Values estimated by a neural network (not calculations):

CoSm₂SnO₅ (Pnma) by ML-HSE06 (remark: 4f levels left out) -> predicted minimum vertical gap between the valence and conduction bands 2.80 eV
MnLaSrBaSe₃O₃ (P222) by ML-HSE06 -> predicted minimum vertical gap between the valence and conduction bands 1.25 eV
V₂TiMgCl₈ (P4̄3m) by ML-HSE06 -> predicted minimum vertical gap between the valence and conduction bands 2.79 eV
CeCs₂O₃ (Cmc2₁) by ML-HSE06 -> predicted minimum vertical gap between the valence and conduction bands 4.12 eV
PaCsLiCl₆ (P3̄1c) by ML-r2SCAN+rVV10 -> predicted minimum vertical gap between the valence and conduction bands 1.22 eV
Ba2SrRuO5 (P-1) by ML-r2SCAN -> predicted minimum vertical gap between the valence and conduction bands 0.44 eV
ThBaRb₂O₄ (P2/m) by ML-HSE06 -> predicted minimum vertical gap between the valence and conduction bands 4.12 eV
CaTl₂As₆ (Pa3̄) by ML-HSE06 -> predicted minimum vertical gap between the valence and conduction bands 0.92 eV
SrZnCoP₂O₈ (P1̄) by ML-r2SCAN+U -> predicted minimum vertical gap between the valence and conduction bands 3.68 eV
NiVAsO6 (P-31c) by ML-HSE06 -> predicted minimum vertical gap between the valence and conduction bands 2.70 eV
Ce6RuBr10 (P-1) by ML-HSE06 -> predicted minimum vertical gap between the valence and conduction bands 1.08 eV
C₉H₁₆Rh₃O₂Ta (P2₁) by ML-r2SCAN+rVV10 -> predicted minimum vertical gap between the valence and conduction bands 1.81 eV
GdNdO3 (P63/mmc) by ML-HSE06 (remark: 4f levels left out) -> predicted minimum vertical gap between the valence and conduction bands 4.73 eV
ZrThI₆ (P3̄1m) by ML-HSE06 -> predicted minimum vertical gap between the valence and conduction bands 1.03 eV
BaNaAsS₃ (P3̄) by ML-r2SCAN+D3 -> predicted minimum vertical gap between the valence and conduction bands 2.54 eV
AgGa₂O₆P (C2/c) by ML-HSE06 -> predicted minimum vertical gap between the valence and conduction bands 3.90 eV
CaMn2O4 (Pbcn) by ML-r2SCAN+U -> predicted minimum vertical gap between the valence and conduction bands 2.31 eV
Ti₂Li₃Na₃Br₁₂ (C2) by ML-r2SCAN+U+rVV10 -> predicted minimum vertical gap between the valence and conduction bands 1.60 eV
Ca₄SeS₃ (P4/mmm) by ML-r2SCAN -> predicted minimum vertical gap between the valence and conduction bands 2.79 eV
In₂ZnTeSe₃ (P1) by ML-HSE06 -> predicted minimum vertical gap between the valence and conduction bands 1.71 eV
Y₂Ge₃S₉ (P1) by ML-HSE06 -> predicted minimum vertical gap between the valence and conduction bands 2.99 eV
CrYAg₂S₄ (P2/m) by ML-HSE06 -> predicted minimum vertical gap between the valence and conduction bands 2.18 eV
SnSbSeSCl (C2/m) by ML-HSE06+D3 -> predicted minimum vertical gap between the valence and conduction bands 1.34 eV
SrLi₂GeO₄ (Pmn2₁) by ML-HSE06 -> predicted minimum vertical gap between the valence and conduction bands 5.99 eV
In₃La₂AsS₇ (Imm2) by ML-r2SCAN+rVV10 -> predicted minimum vertical gap between the valence and conduction bands 1.48 eV
AlAgGeO₄ (I4̄) by ML-HSE06 -> predicted minimum vertical gap between the valence and conduction bands 3.88 eV
Sr₄CaO₅ (C2/m) by ML-r2SCANh -> predicted minimum vertical gap between the valence and conduction bands 4.85 eV
Hg₂AgTlAs₂Se₆ (I222) by ML-HSE06 -> predicted minimum vertical gap between the valence and conduction bands 1.70 eV
K3Be(NO3)Cl4 (Pnma) by ML-r2SCAN -> predicted minimum vertical gap between the valence and conduction bands 4.11 eV
Ca4PS2Br (I-42m) by ML-HSE06 -> predicted minimum vertical gap between the valence and conduction bands 2.91 eV
Zn2MgSe3 (Imm2) by ML-HSE06 -> predicted minimum vertical gap between the valence and conduction bands 2.77 eV
Be₂Cu₂GeO₅ (P1) by ML-r2SCAN -> predicted minimum vertical gap between the valence and conduction bands 0.93 eV